Surrogate-model predictions

Task: estimate the ML-DFT-r2SCAN result for Ag interstitial migration in diamond-cubic C (space group Fd$\bar{3}$m) (q=0).
Answer: migration barrier 1.78 eV

Q: What does ML-estimated DFT-HSE06 give for a Ba atom occupying a La lattice site neighboring a Sr atom occupying a La lattice site in A-La$_{2}$O$_{3}$?
A: The binding energy (neutral defects, isolated defects minus complex) is 0.58 eV.

Q: What does ML-predicted DFT-HSE06 give for an Al atom occupying a Ti lattice site neighboring a Sb atom occupying a Ti lattice site in anatase (TiO$_{2}$)?
A: The binding energy (Al$_\text{Ti}^{-}$ + Sb$_\text{Ti}^{+}$ -> (Al$_\text{Ti}$-Sb$_\text{Ti}$)$^{0}$, isolated defects minus complex) is 0.17 eV.

Task: estimate the surrogate DFT-HSE06 result for Ga-vacancy-assisted migration of Ga-site As in wurtzite GaN (space group P6$_{3}$mc) (q=-1).
Answer: migration barrier 2.92 eV

Task: estimate the estimated DFT-HSE06 result for C on Si's site next to Sr on Si's site in β-Si3N4 (space group P63/m) (remark: shallow levels aren't counted).
Answer: double acceptor level (2−/−) above E$_{v}$ 2.44 eV

Q: What does ML-DFT-HSE06 give for a Hf atom occupying an Al lattice site neighboring interstitial Fe in wurtzite AlN?
A: The binding energy (neutral defects, isolated defects minus complex) is 0.84 eV.

Q: What does estimated DFT-HSE06 give for Al on Hf's site next to Sr on Hf's site in monoclinic HfO2 (space group P21/c)?
A: The binding energy (Fermi level at the host's own trapped hole's level, isolated defects minus complex) is 0.6 eV.

Task: estimate the ML-DFT-HSE06 result for a P atom occupying a Ga lattice site neighboring a Ta atom occupying a Ga lattice site in beta-Ga$_{2}$O$_{3}$ (space group C2/m) (remark: shallow levels aren't counted).
Answer: triple donor level (2+/3+) above E$_{v}$ 2.91 eV

Q: What does surrogate DFT-HSE06 give for an Y atom occupying a Si lattice site neighboring interstitial Li in low quartz (SiO$_{2}$)?
A: The binding energy (Y$_\text{Si}^{-}$ + Li$_\text{i}^{-}$ -> (Y$_\text{Si}$-Li$_\text{i}$)$^{2-}$, isolated defects minus complex) is 0.16 eV.

Task: estimate the ML-DFT-HSE06 result for Mn migration by the interstitial mechanism in GaP (space group F-43m) (zinc-blende, charge +2).
Answer: migration barrier 0.93 eV

Task: estimate the ML-predicted DFT-HSE06 result for Ta on Hf's site next to Ta on Hf's site in HfZrO4 (space group Pc) (an ordered alloy) (remark: shallow levels aren't counted).
Answer: double donor level (+/2+) below E$_{c}$ 1.09 eV

Q: What does surrogate DFT-HSE06 give for a F atom occupying an O lattice site neighboring a Se atom occupying an O lattice site in bixbyite Y$_{2}$O$_{3}$?
A: The binding energy (F$_\text{O}^{-}$ + Se$_\text{O}^{0}$ -> (F$_\text{O}$-Se$_\text{O}$)$^{-}$, isolated defects minus complex) is 0.61 eV.

Q: What does surrogate DFT-HSE06 give for a C atom occupying an O lattice site neighboring a Nb atom occupying an In lattice site in bixbyite In$_{2}$O$_{3}$ (space group Ia$\bar{3}$)?
A: The binding energy (C$_\text{O}^{6+}$ + Nb$_\text{In}^{2+}$ -> (C$_\text{O}$-Nb$_\text{In}$)$^{8+}$, isolated defects minus complex) is -3.43 eV.

Q: What does ML-predicted DFT-HSE06 give for a C atom occupying a Ga lattice site neighboring a Mg atom occupying an In lattice site in CuAu-I ordered In$_{0.5}$Ga$_{0.5}$As (ordered alloy)?
A: The binding energy (C$_\text{Ga}^{+}$ + Mg$_\text{In}^{-}$ -> (C$_\text{Ga}$-Mg$_\text{In}$)$^{0}$, isolated defects minus complex) is 0.39 eV.

Task: estimate the surrogate DFT-HSE06 result for a Be atom occupying a Ga lattice site neighboring a W atom occupying a Ga lattice site in zinc-blende GaAs (space group F$\bar{4}$3m).
Answer: binding energy (Be$_\text{Ga}^{-}$ + W$_\text{Ga}^{3+}$ -> (Be$_\text{Ga}$-W$_\text{Ga}$)$^{2+}$, isolated defects minus complex) 0.66 eV

Q: What does estimated DFT-HSE06 give for Zn-vacancy-assisted migration of Zn-site Zr in zinc-blende ZnS (space group F$\bar{4}$3m) (q=-1)?
A: The migration barrier is 1.66 eV.

Task: estimate the surrogate DFT-HSE06 result for a Cl atom occupying an O lattice site neighboring a Hf atom occupying a Zr lattice site in m-ZrO$_{2}$ (remark: shallow levels aren't counted).
Answer: transition level (+/3+) above E$_{v}$ 0.53 eV

Task: estimate the surrogate DFT-HSE06 result for Be on Al's site next to Si on O's site in α-Al2O3 (space group R-3c) (remark: shallow levels aren't counted).
Answer: triple acceptor level (3−/2−) below E$_{c}$ 2.47 eV

Q: What does ML-estimated DFT-HSE06 give for As-vacancy-assisted migration of As-site O in zinc-blende AlAs (space group F$\bar{4}$3m) (q=-2)?
A: The migration barrier is 2.72 eV.

Q: What does surrogate DFT-HSE06 give for Nb on C's site next to Sb on Si's site in 4H-SiC (space group P63mc) (remark: shallow levels aren't counted)?
A: The donor level (0/+) above E$_{v}$ is 2.37 eV.

Q: What does ML-predicted DFT-HSE06 give for a Ca atom occupying a Zn lattice site neighboring a S atom occupying an O lattice site in wurtzite ZnO (remark: shallow levels aren't counted)?
A: The triple donor level (2+/3+) below E$_{c}$ is 2.47 eV.

Task: estimate the ML-predicted DFT-HSE06 result for O-vacancy-assisted migration of O-site As in rock-salt MgO (space group Fm$\bar{3}$m) (q=+3).
Answer: migration barrier 2.62 eV

Q: What does ML-DFT-HSE06 give for a Ti atom occupying a Si lattice site neighboring interstitial K in hafnon (HfSiO$_{4}$)?
A: The binding energy (neutral defects, isolated defects minus complex) is 2.86 eV.

Q: What does ML-DFT-HSE06 give for a substitutional Se impurity neighboring interstitial Cr in diamond cubic Si (space group Fd$\bar{3}$m)?
A: The binding energy (neutral defects, isolated defects minus complex) is 0.98 eV.

Task: estimate the ML-predicted DFT-HSE06 result for Fe on Si's site next to a vacancy of Si in Si2N2O (space group Cmc21).
Answer: binding energy (E$_{F}$ at midgap, isolated defects minus complex) -0.32 eV

Task: estimate the ML-estimated DFT-HSE06 result for a Sc atom occupying a B lattice site neighboring an Y atom occupying a B lattice site in h-BN (space group P6$_{3}$/mmc).
Answer: binding energy (Sc$_\text{B}^{-}$ + Y$_\text{B}^{0}$ -> (Sc$_\text{B}$-Y$_\text{B}$)$^{-}$, isolated defects minus complex) 0.9 eV

Q: What does surrogate DFT-HSE06 give for a Na atom occupying a Mo lattice site neighboring a Se atom occupying a S lattice site in 2H-MoS$_{2}$ (remark: shallow levels aren't counted)?
A: The triple acceptor level (3−/2−) above E$_{v}$ is 1.07 eV.

Q: What does surrogate DFT-HSE06 give for interstitial Na neighboring interstitial Na in rutile GeO$_{2}$ (space group P4$_{2}$/mnm) (remark: shallow levels aren't counted)?
A: The transition level (0/2+) above E$_{v}$ is 3.74 eV.

Task: estimate the ML-DFT-HSE06 result for As on Si's site next to interstitial N in zinc-blende SiGe (space group F-43m) (an ordered alloy).
Answer: binding energy (As$_\text{Si}^{+}$ + N$_\text{i}^{-}$ -> (As$_\text{Si}$-N$_\text{i}$)$^{0}$, isolated defects minus complex) 0.54 eV

Task: estimate the ML-DFT-HSE06 result for a substitutional Bi impurity neighboring interstitial Li in diamond-cubic Ge.
Answer: binding energy (Bi$_\text{Ge}^{+}$ + Li$_\text{i}^{+}$ -> (Bi$_\text{Ge}$-Li$_\text{i}$)$^{2+}$, isolated defects minus complex) -0.28 eV

Q: What does ML-predicted DFT-HSE06 give for a Ga atom occupying a W lattice site neighboring a Re atom occupying a W lattice site in 2H-WS$_{2}$?
A: The binding energy (Ga$_\text{W}^{3-}$ + Re$_\text{W}^{+}$ -> (Ga$_\text{W}$-Re$_\text{W}$)$^{2-}$, isolated defects minus complex) is 1.37 eV.

Q: What does ML-estimated DFT-HSE06 give for Cl on O's site next to Fe on Ti's site in tetragonal SrTiO3 (space group I4/mcm) (remark: shallow levels aren't counted)?
A: The donor level (0/+) above E$_{v}$ is 0.87 eV.